Estimated by a model fitted to DFT

Within estimated HSE06, sodium substituting for hafnium neighboring interstitial oxygen in monoclinic HfO₂ (remark: shallow levels aren't counted) is found to have a transition level (-1/-3) above E_v of 2.03 eV.
P on Si's site next to Sb on Si's site in 4H-SiC (P63mc) was studied in ML-predicted HSE06, where its E_b (P_Si⁺¹ + Sb_Si⁺¹ + 2 e⁻ -> (P_Si-Sb_Si)⁰, positive means attraction) equals 0.15 eV.